Estimates, from a fitted model

Columns: ML-estimated Debye temperature [K]; ML-estimated bulk modulus [GPa]; ML-estimated heat of formation [eV atom⁻¹]
cubic perovskite RbCuF₃ 318 54 -2.40
Ir₀.₈₆₄Y₀.₀₃₆Sb₀.₈₄Se 296 140 -0.57
NbSi 528 200 -0.64
monoclinic Dy₂Mo₂C₃ (P2₁/c) 418 160 -0.45
K₆Al₄PBrO₁₁ 387 53 -2.79
La3FeCl5 217 38 -2.08
Ca6HfZr2C6 416 90 -0.51
La₁₁H₄In₉ 219 53 -0.62
Sm₂Rh 166 60 -0.59
CaAg2S2 250 63 -1.03
Nd26Ru8Al9 192 59 -0.40
CsHf₂ 118 23 0.11
SrGa₀.₃₂Al₀.₆₈Ge 279 50 -0.55
InCu₂P 264 90 -0.15
hexagonal MgTaSe₂ (P6̄m2) 290 90 -1.03
Se2O 170 15 -0.33